Estimates, from a fitted model

# ML-estimated melting point [kelvin]; ML-estimated Debye θ [K]; ML-estimated formation enthalpy [eV/atom]
Cs3PrBr6: 1035 110 -2.18
Hf57Ru13: 2073 250 -0.33
Na2Sn(SbSe3)2: 782 170 -0.58
Ta0.92Zr0.08C0.94 (space group Fm-3m): 3911 600 -0.76
Tl2Ni: 760 160 0.07
Ge2Pt5: 1333 230 -0.38
AlMnGaS4: 1450 320 -1.12
H9AlC3: 304 330 -0.14